# Output of a DFT surrogate

ML-r²SCAN+rVV10 predicts that C10H11NO4S (space group P-1) has a κ_L,min of 0.96 W/(m·K).
ML-r²SCAN gives GdAu2Ga (space group Fm-3m) (remark: probably metallic, and in good metals electrons carry most of the heat) a κ_L,min of 0.384 W/(m·K).
ML-r²SCAN gives intermetallic Mg4RuAl3 (space group P4/mmm) (remark: probably metallic, and in good metals electrons carry most of the heat) a κ_L,min of 1.10 W/(m·K).
ML-r²SCAN predicts that CsK2MnH13Ir2 (space group P3m1) has a κ_L,min of 0.580 W/(m·K).
ML-r²SCAN gives the strontium copper iridium oxide Sr3CuIrO6 (space group C2/c) a κ_L,min of 1.06 W/(m·K).
ML-r²SCAN+rVV10 predicts that Ba3HfAl2Se8 (space group I422) has a κ_L,min of 0.470 W/(m·K).
ML-r²SCAN predicts that V4Ni2N (space group Fd-3m) (remark: probably metallic, and in good metals electrons carry most of the heat) has a κ_L,min of 1.80 W/(m·K).
ML-r²SCAN predicts that VCr3BMo3C5 (space group P4/mmm) (remark: probably metallic, and in good metals electrons carry most of the heat) has a κ_L,min of 2.25 W/(m·K).
ML-r²SCAN gives the barium chromium scandium phosphide BaCrScP2 (space group I-4m2) (remark: probably metallic, and in good metals electrons carry most of the heat) a κ_L,min of 0.728 W/(m·K).
ML-r²SCAN predicts that AgBe15Ge16P32 (space group P-4) (remark: probably metallic, and in good metals electrons carry most of the heat) has a κ_L,min of 1.23 W/(m·K).
ML-r²SCAN gives intermetallic LaAu4Ti2 (space group I4/mmm) (remark: probably metallic, and in good metals electrons carry most of the heat) a κ_L,min of 0.571 W/(m·K).
ML-r²SCAN gives the uranium molybdenum boride UMoB4 (space group Cmmm) (remark: probably metallic, and in good metals electrons carry most of the heat) a κ_L,min of 1.87 W/(m·K).
ML-r²SCAN+rVV10 predicts that the titanium molybdenum telluride Ti2MoTe6 (space group C2/m) (remark: probably metallic, and in good metals electrons carry most of the heat) has a κ_L,min of 0.401 W/(m·K).
ML-r²SCAN gives the tin magnesium nitride SnMg3N2 (space group P6_3/mmc) (remark: probably metallic, and in good metals electrons carry most of the heat) a κ_L,min of 1.22 W/(m·K).
ML-r²SCAN predicts that the yttrium bismuth nitride Y4Bi2N (space group I4_1/amd) (remark: probably metallic, and in good metals electrons carry most of the heat) has a κ_L,min of 0.527 W/(m·K).
ML-r²SCAN gives Ac2W3O12 (space group C2/c) a κ_L,min of 0.661 W/(m·K).